Surrogate-model predictions

Crystal, Method, Remark, Work of separation [J/m²]
P4/mmm BaNb4O6(001) on Ia-3 AgSbF6(100), estimated r²SCAN+rVV10, this method failed a lab check: work of separation, 1.61
Sn-terminated Zr2SnC (0001) with an Ag (001) overlayer, estimated r²SCAN+rVV10, "this method has passed no lab check, and failed one on pairs that react", 2.01
Po (100) on a ZrSi (001) substrate, estimated r²SCAN+rVV10, -, 1.3
NdB6 (111) on a CaPtF6 (01-12) substrate, estimated r²SCAN+rVV10, this method failed a lab check: work of separation, 1.82
Al(111) on OsB2(210) (ruthenium diboride structure), estimated r²SCAN+rVV10, "this method has passed no lab check, and failed one on pairs that react", 2.62
VN (001) with a Li (110) overlayer, estimated r²SCAN+rVV10, "this method has passed no lab check, and failed one on pairs that react", 1.89
Pt (100) on a Ge2Sb2Te5 (0001) substrate, estimated r²SCAN+rVV10, this method failed a lab check: work of separation, 1.92
WSi2 (001) on an YB12 (100) substrate, estimated r²SCAN+rVV10, -, 3.21
Rb2S (110) on a Cu3TaSe4 (100) substrate, estimated r²SCAN+rVV10, -, 0.91
Ni(001) on Cu2O(111) (cuprite structure), estimated r²SCAN+rVV10, this method failed a lab check: a work of adhesion's change between two substrates, 2.59
PbSe (110) on a MgSc2S4 (110) substrate, estimated r²SCAN+rVV10, -, 0.63
Sb2Te2Se (0001) on a KrF2 (101) substrate, estimated r²SCAN+rVV10, -, 0.31
Ni3Sn4 (100) on a NaInS2 (10-14) substrate, estimated r²SCAN+rVV10, this method failed a lab check: work of separation, 1.36
PbBi2S4 (001) on a LaCuOS (001) substrate, estimated r²SCAN+rVV10, -, 1.07
Er (10-11) on a hexagonal MoTe2 (0001) substrate, estimated r²SCAN+rVV10, this method failed a lab check: work of separation, 1.75
Rb2S (111) on a LaBr3 (11-20) substrate, estimated r²SCAN+rVV10, -, 0.25